Estimated by a model fitted to DFT

ML-estimated hybrid DFT (HSE06) gives a defect pair of a Cu interstitial defect and a Be substitutional on Hf in monoclinic HfO2 (P21/c) (remark: shallow levels aren't counted) a transition level above valence band (+1/0) of 1.28 eV.
ML-predicted hybrid DFT (HSE06) gives a defect pair of a Mn interstitial defect and a Ta substitutional on Hf in ordered Hf0.5Zr0.5O2 (Pc) (ordered arrangement of the alloy atoms) a binding energy (positive if they attract) (Fermi level at the conduction band's bottom) of 0.26 eV.